Machine-learning estimates, not calculations

[estimated HSE06] germanium, Se_Ge-Zn_Ge complex: binding energy of the neutral pair = 3.11 eV
[surrogate HSE06] β-Si3N4 in P63/m, B on Si's site next to C on N's site: complex binding energy, B_Si(-1) + C_N(0) → B_Si–C_N(-1) = 0.25 eV
[ML-HSE06] quartz-type GeO2, Cl on O's site next to N on O's site: binding energy for all-neutral constituents = 3.06 eV
[ML-HSE06] polar orthorhombic HfO2, one Cu atom in an interstitial position directly beside the Fe interstitial: binding energy (positive if they attract) (between neutral defects) = 0.52 eV
[ML-HSE06] rutile SnO2, O vacancy paired with an extra, interstitial Co atom: binding energy (positive if they attract) (between neutral defects) = 0.71 eV
[ML-HSE06] β-Ga2O3 in C2/m, Mo occupying one Ga site adjacent to a single S atom replacing O: energy lowering upon pairing, Mo_Ga(+1) + S_O(0) → Mo_Ga–S_O(+1) = -0.03 eV
[surrogate HSE06] 4H-SiC, Mg substituting for Si paired with Si substituting for C at nearest-neighbour distance: energy released by the reaction Mg_Si(-1) + Si_C(0) → Mg_Si–Si_C(-1) = 0.72 eV
[surrogate HSE06] low quartz (SiO2), fluorine interstitial paired with interstitial sodium: pair binding energy for a Fermi level at mid-gap = 1.41 eV
[ML-estimated HSE06] zinc-blende SiGe in F-43m, Ba on the Si sublattice and substitutional B on the Ge site on neighbouring sites, an ordered alloy: binding energy of the complex formed via B_Ge(-1) + Ba_Si(0) → B_Ge–Ba_Si(-1) = 0.86 eV
[surrogate HSE06] Hf0.5Zr0.5O2 in hafnia's polar orthorhombic form, with Hf and Zr in alternate (001) planes, O monovacancy and Li at an interstitial site side by side: pair binding energy for a Fermi level at mid-gap = 0 eV
[ML-estimated HSE06 hybrid DFT] diamond cubic Si in Fd-3m, Sb on Si's site next to interstitial vanadium (V, which isn't a vacancy): E_bind for EF at midgap (positive = bound) = -0.2 eV
[estimated HSE06] bulk hexagonal BN, C_i defect and Ag on the B sublattice on neighbouring sites: energy gain upon Ag_B(-1) + C_i(+1) → Ag_B–C_i(0) = 3.54 eV
[ML-predicted HSE06] wurtzite GaN, interstitial Co next to interstitial Cr: binding energy (positive if they attract) (Co_i(+1) + Cr_i(0) → Co_i–Cr_i(+1)) = 0.69 eV
[surrogate HSE06] θ-Al2O3, As_Al substitutional defect and Y occupying one Al site side by side: E_B (neutral) = 0.21 eV
[estimated HSE06] molybdenite (MoS2) in P63/mmc, Ta substituting for Mo beside As substituting for S: complex binding energy, As_S(0) + Ta_Mo(-1) → As_S–Ta_Mo(-1) = -0.08 eV
[ML-predicted HSE06] monoclinic ZrO2 in P21/c, nearest-neighbor pair of F replacing an O atom and a Ba atom occupying a Zr site: binding energy (positive if they attract) (Fermi level at the host's own trapped hole's level) = 0.26 eV